ML-r²SCAN predicts that the (100) surface of MnMg3Pb2 (space group Fm-3m) has a WF of 3.81 eV.

ML-PBEsol predicts that a (100)-oriented Ga₄MnSc surface (space group Fdd2, orthorhombic) has a WF of 4.28 eV.

ML-r²SCAN gives a (101)-oriented GaFe₂Ge surface (space group I4/mmm, tetragonal) a WF of 4.47 eV.

ML-r²SCAN predicts that a (010)-oriented Co₂ZrSi surface (space group Cmcm, orthorhombic) has a WF of 3.41 eV.

ML-r²SCAN gives a (10-10)-oriented SnInTi₆ surface (space group P-6m2, hexagonal) a WF of 4.14 eV.

ML-r2SCAN+rVV10 gives a (110)-oriented SnCe₃O surface (space group Pm-3m, cubic) a WF of 2.78 eV.

ML-r²SCAN predicts that a (112)-oriented V₂Ag surface (space group I4/mcm, tetragonal) has a WF of 3.89 eV.

ML-r²SCAN predicts that the (011) surface of Zr4BC (space group Imma) has a WF of 4.14 eV.